{"compound": "scandium(III) nitride", "space_group": "Fm-3m", "system": "interstitial N", "method": "ML-HSE06", "remark": "further charges may be stable", "E(0/−) - E_VBM [eV]": 0.75}
{"compound": "tellurium(VI) oxide", "space_group": "R-3c", "system": "Sb-on-Te substitution", "method": "ML-r2SCAN with HSE06 band edges", "remark": "further charges may be stable", "E(0/−) - E_VBM [eV]": 1.08}
{"compound": "AgBiO2", "space_group": "C2221", "system": "N on Bi's site", "method": "ML-HSE06", "remark": "further charges may be stable", "E(0/−) - E_VBM [eV]": 1.28}
{"compound": "Al4SnO7", "space_group": "Pmn2_1", "system": "N-on-O substitution", "method": "ML-HSE06", "remark": "further charges may be stable", "E(0/−) - E_VBM [eV]": 1.94}
{"compound": "La5GaSe9", "space_group": "P63/mmc", "system": "V on Ga's site", "method": "ML-HSE06", "remark": "further charges may be stable", "E(0/−) - E_VBM [eV]": 1.24}
{"compound": "Tl3InSe3", "space_group": "P2_1/m", "system": "missing Tl atom", "method": "ML-r2SCAN+rVV10 with HSE06 band edges", "remark": "further charges may be stable", "E(0/−) - E_VBM [eV]": 0.00}
{"compound": "SrAs2O4", "space_group": "Fddd", "system": "missing O atom", "method": "ML-r2SCAN+rVV10 with HSE06 band edges", "remark": "further charges may be stable", "E(0/−) - E_VBM [eV]": 3.79}
{"compound": "BaZn2As2", "space_group": "Pnma", "system": "Si-on-As substitution", "method": "ML-HSE06", "remark": "further charges may be stable", "E(0/−) - E_VBM [eV]": 0.02}
{"compound": "TlNa2YSi6O15", "space_group": "Imma", "system": "missing Na atom", "method": "ML-DD-RSH-CAM", "remark": "further charges may be stable", "E(0/−) - E_VBM [eV]": 2.29}
{"compound": "Cs2GeTe2S", "space_group": "C2/m", "system": "Ge on the Te site", "method": "ML-DD-RSH-CAM", "remark": "further charges may be stable", "E(0/−) - E_VBM [eV]": 2.15}
{"compound": "CsFeMo2O8", "space_group": "P-3m1", "system": "interstitial O", "method": "ML-r2SCAN with HSE06 band edges", "remark": "further charges may be stable", "E(0/−) - E_VBM [eV]": 2.85}
{"compound": "potassium trifluoromagnesate", "space_group": "P6_3/mmc", "system": "missing F atom", "method": "ML-DD-RSH-CAM", "remark": "further charges may be stable", "E(0/−) - E_VBM [eV]": 9.34}
{"compound": "ordered Mg0.5Zn0.5Te", "space_group": "I-42d", "system": "Li-on-Zn substitution", "method": "ML-r2SCAN+rVV10 with HSE06 band edges", "remark": "further charges may be stable", "E(0/−) - E_VBM [eV]": 0.25}
{"compound": "Sr2CaP2", "space_group": "Ibam", "system": "Li on Ca's site", "method": "ML-r2SCAN+rVV10 with HSE06 band edges", "remark": "further charges may be stable", "E(0/−) - E_VBM [eV]": 0.18}
{"compound": "Si", "space_group": "P63/mmc", "system": "B on Si's site", "method": "ML-HSE06", "remark": "further charges may be stable", "E(0/−) - E_VBM [eV]": 0.04}
{"compound": "SrLaInO4", "space_group": "Pca2_1", "system": "C-on-O substitution", "method": "ML-HSE06", "remark": "further charges may be stable", "E(0/−) - E_VBM [eV]": 2.80}
{"compound": "KNb3O8", "space_group": "Cmmm", "system": "interstitial O", "method": "ML-r2SCAN with HSE06 band edges", "remark": "further charges may be stable", "E(0/−) - E_VBM [eV]": 2.22}
{"compound": "NaC6F5", "space_group": "Cmcm", "system": "O-on-F substitution", "method": "ML-HSE06", "remark": "further charges may be stable", "E(0/−) - E_VBM [eV]": 2.32}
{"compound": "MgMn3Te4", "space_group": "P-4m2", "system": "Te on the Mn site", "method": "ML-r2SCAN+rVV10 with HSE06 band edges", "remark": "further charges may be stable", "E(0/−) - E_VBM [eV]": 1.59}
{"compound": "Na2CuP", "space_group": "Pnma", "system": "Na on the P site", "method": "ML-r2SCAN with HSE06 band edges", "remark": "further charges may be stable", "E(0/−) - E_VBM [eV]": 0.96}
{"compound": "Al5As3Se3", "space_group": "Pmm2", "system": "As on Se's site", "method": "ML-DD-RSH-CAM", "remark": "further charges may be stable", "E(0/−) - E_VBM [eV]": 0.89}
{"compound": "LiSn2AlS4", "space_group": "I-42m", "system": "missing Sn atom", "method": "ML-HSE06", "remark": "further charges may be stable", "E(0/−) - E_VBM [eV]": 0.10}
{"compound": "C10H12N2O2", "space_group": "P-1", "system": "interstitial N", "method": "ML-DD-RSH-CAM", "remark": "further charges may be stable", "E(0/−) - E_VBM [eV]": 3.87}
{"compound": "Ho3Tm2Al5O15", "space_group": "P2_1/c", "system": "Fe-on-Al substitution", "method": "ML-r2SCAN with HSE06 band edges", "remark": "further charges may be stable; 4f levels left out", "E(0/−) - E_VBM [eV]": 4.35}
{"compound": "lithium tetraselenophosphate", "space_group": "Pmn2_1", "system": "missing Li atom", "method": "ML-HSE06", "remark": "further charges may be stable", "E(0/−) - E_VBM [eV]": 0.59}
{"compound": "AuAsO4", "space_group": "C2/c", "system": "Sn-on-As substitution", "method": "ML-r2SCAN with HSE06 band edges", "remark": "further charges may be stable", "E(0/−) - E_VBM [eV]": 1.58}
{"compound": "MgSnAs2", "space_group": "I-42d", "system": "Ca-on-As substitution", "method": "ML-HSE06", "remark": "further charges may be stable", "E(0/−) - E_VBM [eV]": 0.85}
{"compound": "As4ON6", "space_group": "Pnnm", "system": "missing N atom", "method": "ML-DD-RSH-CAM", "remark": "further charges may be stable", "E(0/−) - E_VBM [eV]": 2.79}
{"compound": "Al2MoO6", "space_group": "P4_2/mnm", "system": "Sb-on-Mo substitution", "method": "ML-DD-RSH-CAM", "remark": "further charges may be stable", "E(0/−) - E_VBM [eV]": 1.10}
{"compound": "germanium", "space_group": "P6_3/mmc", "system": "B on a lattice site", "method": "ML-r2SCAN with HSE06 band edges", "remark": "further charges may be stable", "E(0/−) - E_VBM [eV]": 0.02}
{"compound": "Cd2TcSnGeAs5", "space_group": "P-1", "system": "Ni-on-Sn substitution", "method": "ML-r2SCAN with HSE06 band edges", "remark": "further charges may be stable", "E(0/−) - E_VBM [eV]": 0.17}
{"compound": "RbGaCr2O8", "space_group": "C2/m", "system": "Mg-on-Ga substitution", "method": "ML-r2SCAN with HSE06 band edges", "remark": "further charges may be stable", "E(0/−) - E_VBM [eV]": 1.07}